# ML estimates for real and hypothetical materials (not first-principles results)

formula, space group, functional, result
Ga4Ge4HgP6Si5, "Cc, monoclinic", ML-DFT (r2SCAN), r2SCAN high-frequency relative permittivity 13.0
C12H8N2O7S, "Cc, monoclinic", ML-DFT (r2SCAN), r2SCAN high-frequency relative permittivity 3.01
Mg6AsIrSe9, P21, ML-hybrid DFT (HSE06), electronic dielectric constant 6.68
Ba2MgO6Te, "R-3, rhombohedral", ML-r2SCANh, electronic dielectric constant 3.57
CoF6MnZn, "P-31c, trigonal", ML-hybrid DFT (HSE06), electronic dielectric constant 2.34
ZnCa4(CN2)5, P42/mmc, ML-r2SCANh, electronic dielectric constant 3.43
SiCH2, P3m1, ML-DFT (r2SCAN), r2SCAN high-frequency relative permittivity 3.93
double perovskite Ca3O6Te, -, ML-hybrid DFT (HSE06), electronic dielectric constant 3.30
orthorhombic CrO3Y, -, "ML-HSE06, on the structure from r2SCAN+U", electronic dielectric constant 4.61
AsS5Cl, P1, ML-hybrid DFT (HSE06), electronic dielectric constant 4.49
CaO3Si, "C2/c, monoclinic", ML-r2SCANh, electronic dielectric constant 2.63
Cd3Mg8SnTe12, "P1, triclinic", ML-DFT (r2SCAN), r2SCAN high-frequency relative permittivity 5.98